Q: What does ML-HSE06 with spin–orbit coupling give for the In0.4375Ga0.5625P0.1875Sb0.8125–InGaSb (In fraction 0.0625) heterointerface on InAs0.125P0.875(001) (remark: this method failed a lab check)?
A: The Ev(In0.4375Ga0.5625P0.1875Sb0.8125) - Ev(In0.0625Ga0.9375Sb) is -0.08 eV.

Task: estimate the ML-HSE06 with spin–orbit coupling result for the GaP–In0.4375Ga0.5625As0.5P0.5 heterointerface on Al0.6875Ga0.3125P(001) (remark: this method failed a lab check).
Answer: Ev(GaP) - Ev(In0.4375Ga0.5625As0.5P0.5) -0.55 eV

Task: estimate the ML-HSE06 with spin–orbit coupling result for the In0.25Al0.0625Ga0.6875Sb–InAlP (In fraction 0.625) heterointerface on GaSb(001) (remark: this method failed a lab check).
Answer: Ev(In0.25Al0.0625Ga0.6875Sb) - Ev(In0.625Al0.375P) 0.95 eV

Task: estimate the ML-HSE06 with spin–orbit coupling result for the GaAs–Al0.9375Ga0.0625As0.75Sb0.25 heterointerface on Al0.125Ga0.875As0.75Sb0.25(001) (remark: this method failed a lab check).
Answer: Ev(GaAs) - Ev(Al0.9375Ga0.0625As0.75Sb0.25) 0.25 eV

Task: estimate the ML-HSE06 with spin–orbit coupling result for the AlAsSb (Sb fraction 0.3125)–InP heterointerface on Si0.5Ge0.5(001) (remark: this method failed a lab check).
Answer: Ev(AlAs0.6875Sb0.3125) - Ev(InP) 0.38 eV

Task: estimate the ML-HSE06 with spin–orbit coupling result for AlAs0.5Sb0.5/In0.75Ga0.25Sb on InAs(001) (remark: this method failed a lab check).
Answer: Ev(AlAs0.5Sb0.5) - Ev(In0.75Ga0.25Sb) -0.87 eV

Task: estimate the ML-HSE06 with spin–orbit coupling result for the AlAs0.125P0.75Sb0.125–CdS heterointerface on InAs(001) (remark: this method failed a lab check).
Answer: Ev(AlAs0.125P0.75Sb0.125) - Ev(CdS) 1.12 eV

Q: What does ML-HSE06 with spin–orbit coupling give for Si0.09375Ge0.90625/Si0.125Ge0.875 on Ge(001) (remark: this method failed a lab check)?
A: The Ev(Si0.09375Ge0.90625) - Ev(Si0.125Ge0.875) is 0.02 eV.

Q: What does ML-HSE06 with spin–orbit coupling give for the InAlAs (In fraction 0.5)–InGaSb (In fraction 0.4375) heterointerface on GaSb(001) (remark: this method failed a lab check)?
A: The Ev(In0.5Al0.5As) - Ev(In0.4375Ga0.5625Sb) is -0.86 eV.

Task: estimate the ML-HSE06 with spin–orbit coupling result for the In0.375Ga0.625As0.875Sb0.125–InAlP (In fraction 0.625) heterointerface on Ge(110) (remark: this method failed a lab check).
Answer: Ev(In0.375Ga0.625As0.875Sb0.125) - Ev(In0.625Al0.375P) 1.00 eV

Task: estimate the ML-HSE06 with spin–orbit coupling result for the In0.9375Ga0.0625As0.3125P0.6875–InAsP (P fraction 0.75) heterointerface on InP(001) (remark: this method failed a lab check).
Answer: Ev(In0.9375Ga0.0625As0.3125P0.6875) - Ev(InAs0.25P0.75) 0.03 eV

Task: estimate the ML-HSE06 with spin–orbit coupling result for the GaAs–AlGaAs (Al fraction 0.25) heterointerface on Si(110) (remark: this method failed a lab check).
Answer: Ev(GaAs) - Ev(Al0.25Ga0.75As) 0.16 eV

Task: estimate the ML-HSE06 with spin–orbit coupling result for the AlAsP (P fraction 0.75)–Al0.125Ga0.875As0.625P0.375 heterointerface on Al0.9375Ga0.0625P(110) (remark: this method failed a lab check).
Answer: Ev(AlAs0.25P0.75) - Ev(Al0.125Ga0.875As0.625P0.375) -0.81 eV

Task: estimate the ML-HSE06 with spin–orbit coupling result for In0.3125Ga0.6875As0.25P0.75/In0.5625Al0.3125Ga0.125As0.75Sb0.25 on GaSb(001) (remark: this method failed a lab check).
Answer: Ev(In0.3125Ga0.6875As0.25P0.75) - Ev(In0.5625Al0.3125Ga0.125As0.75Sb0.25) 0.00 eV

Q: What does ML-HSE06 with spin–orbit coupling give for In0.5625Al0.1875Ga0.25As/In0.375Al0.625As on In0.75Al0.25As(001) (remark: this method failed a lab check)?
A: The Ev(In0.5625Al0.1875Ga0.25As) - Ev(In0.375Al0.625As) is 0.14 eV.

Task: estimate the ML-HSE06 with spin–orbit coupling result for AlAs0.3125P0.6875/GaAs on GaAs0.4375P0.5625(110) (remark: this method failed a lab check).
Answer: Ev(AlAs0.3125P0.6875) - Ev(GaAs) -1.05 eV

Task: estimate the ML-HSE06 with spin–orbit coupling result for GaAs0.0625Sb0.9375/ZnSe0.375Te0.625 on In0.875Al0.125As(001) (remark: this method failed a lab check).
Answer: Ev(GaAs0.0625Sb0.9375) - Ev(ZnSe0.375Te0.625) 0.90 eV

Q: What does ML-HSE06 with spin–orbit coupling give for the InPSb (Sb fraction 0.8125)–InAlSb (In fraction 0.125) heterointerface on GaAs(001) (remark: this method failed a lab check)?
A: The Ev(InP0.1875Sb0.8125) - Ev(In0.125Al0.875Sb) is 0.43 eV.

Task: estimate the ML-HSE06 with spin–orbit coupling result for the InGaP (In fraction 0.5)–AlAsSb (Sb fraction 0.5625) heterointerface on In0.875Al0.125As(001) (remark: this method failed a lab check).
Answer: Ev(In0.5Ga0.5P) - Ev(AlAs0.4375Sb0.5625) -0.12 eV

Q: What does ML-HSE06 with spin–orbit coupling give for the InGaAs (In fraction 0.375)–In0.375Al0.625As0.75Sb0.25 heterointerface on InAs(110) (remark: this method failed a lab check)?
A: The Ev(In0.375Ga0.625As) - Ev(In0.375Al0.625As0.75Sb0.25) is 0.13 eV.

Task: estimate the ML-HSE06 with spin–orbit coupling result for the GaAsP (P fraction 0.0625)–SiGe (Ge fraction 0.28125) heterointerface on Ge(110) (remark: this method failed a lab check).
Answer: Ev(GaAs0.9375P0.0625) - Ev(Si0.71875Ge0.28125) -0.12 eV

Task: estimate the ML-HSE06 with spin–orbit coupling result for the Zn0.8125Cd0.1875S0.625Se0.375–GaAs heterointerface on AlAs0.25P0.75(001) (remark: this method failed a lab check).
Answer: Ev(Zn0.8125Cd0.1875S0.625Se0.375) - Ev(GaAs) -1.30 eV

Task: estimate the ML-HSE06 with spin–orbit coupling result for GaAs0.75P0.25/GaAs0.0625P0.4375Sb0.5 on GaAs(001) (remark: this method failed a lab check).
Answer: Ev(GaAs0.75P0.25) - Ev(GaAs0.0625P0.4375Sb0.5) -0.51 eV

Task: estimate the ML-HSE06 with spin–orbit coupling result for the In0.125Al0.6875Ga0.1875N–InAlN (In fraction 0.1875) heterointerface on In0.1875Al0.8125N(0001) (remark: this method failed a lab check).
Answer: Ev(In0.125Al0.6875Ga0.1875N) - Ev(In0.1875Al0.8125N) -0.03 eV

Task: estimate the ML-HSE06 with spin–orbit coupling result for AlAs0.6875Sb0.3125/Hg0.5Zn0.5Se on InP(110) (remark: this method failed a lab check).
Answer: Ev(AlAs0.6875Sb0.3125) - Ev(Hg0.5Zn0.5Se) 0.48 eV

Task: estimate the ML-HSE06 with spin–orbit coupling result for In0.25Ga0.75As/Al0.9375Ga0.0625As on InAs(001) (remark: this method failed a lab check).
Answer: Ev(In0.25Ga0.75As) - Ev(Al0.9375Ga0.0625As) 0.42 eV

Q: What does ML-HSE06 with spin–orbit coupling give for CdS0.6875Te0.3125/In0.25Al0.75As0.1875Sb0.8125 on GaSb(001) (remark: this method failed a lab check)?
A: The Ev(CdS0.6875Te0.3125) - Ev(In0.25Al0.75As0.1875Sb0.8125) is -0.92 eV.

Task: estimate the ML-HSE06 with spin–orbit coupling result for In0.4375Al0.25Ga0.3125P/Al0.5625Ga0.4375As on GaP(001) (remark: this method failed a lab check).
Answer: Ev(In0.4375Al0.25Ga0.3125P) - Ev(Al0.5625Ga0.4375As) -0.36 eV

Q: What does ML-HSE06 with spin–orbit coupling give for ZnS0.1875Te0.8125/InP on In0.375Ga0.625As(001) (remark: this method failed a lab check)?
A: The Ev(ZnS0.1875Te0.8125) - Ev(InP) is 0.41 eV.

Q: What does ML-HSE06 with spin–orbit coupling give for the In0.375Ga0.625As0.8125Sb0.1875–GaAsSb (Sb fraction 0.8125) heterointerface on GaSb(001) (remark: this method failed a lab check)?
A: The Ev(In0.375Ga0.625As0.8125Sb0.1875) - Ev(GaAs0.1875Sb0.8125) is -0.20 eV.

Q: What does ML-HSE06 with spin–orbit coupling give for the SiGe (Ge fraction 0.28125)–SiGe (Ge fraction 0.6875) heterointerface on Si0.25Ge0.75(001) (remark: this method failed a lab check)?
A: The Ev(Si0.71875Ge0.28125) - Ev(Si0.3125Ge0.6875) is -0.22 eV.

Task: estimate the ML-HSE06 with spin–orbit coupling result for the Hg0.125Cd0.875S0.6875Se0.25Te0.0625–MgSSe (Se fraction 0.6875) heterointerface on InP(001) (remark: this method failed a lab check).
Answer: Ev(Hg0.125Cd0.875S0.6875Se0.25Te0.0625) - Ev(MgS0.3125Se0.6875) 0.81 eV